# A fitted model's guesses (not simulated directly)

Formula, Symmetry, Case, Method, Migration energy barrier [eV]
YFe4P2, P42/mnm, "V_{Fe} migration, path: the easiest", ML-r²SCAN on a learned potential's paths, 0.97
Rb2Zn2ThSeS4, C2/m, "Rb migration by the interstitial mechanism, charge: 1, path: the easiest", ML-r²SCAN on a learned potential's paths, 0.30
TlHg5Cl11, C2/m, "Tl migration by the interstitial mechanism, charge: 1, path: the easiest", ML-HSE06 on a learned potential's paths, 0.77
Zn3InGaN4, P63cm, "V_{N} migration, ion charge: -3, path: the easiest", ML-r²SCAN on a learned potential's paths, 1.64
Ba2ZrSn15Ge2O38, C2, "V_{Ba} migration, ion charge: 2, path: the easiest", ML-HSE06 on a learned potential's paths, 2.59
ordered In0.4Al0.6N, Pna21, "Al_{i} migration, ion charge: 2, path: the easiest", ML-HSE06 on a learned potential's paths, 1.75
CdGa12O19, P63/mmc, "O migration by the vacancy mechanism, charge: -2, path: the easiest", ML-r²SCAN on a learned potential's paths, 1.33
Cs2TaSbO6, R3, "Cs_{i} migration, ion charge: 1, path: the easiest", ML-HSE06 on a learned potential's paths, 0.36